Predictions of a model fitted to DFT for known or invented materials.

rhombohedral Ca2 Mg1 O1 Sb2 Sr1 [R3̄m] / ML-r²SCAN+rVV10 / first moment of the normalized phonon density of states: 173 cm⁻¹
cubic Bi2 Ga1 Pd1 Y1 [Fm3̄m] / ML-r2SCAN meta-GGA / first moment of the normalized phonon density of states: 92 cm⁻¹